Estimates from a network trained on simulations for possibly hypothetical materials:

We ran ML-HSE on the (001) face of Na22Ge4S9 in P1 (from the bulk band edges) and found that its E_vac − E_VBM is 2.97 eV.
We ran ML-r²SCAN on the (10-1) face of Nb3SrO8 in P21/c (from the bulk band edges) and found that its E_vac − E_VBM is 3.66 eV.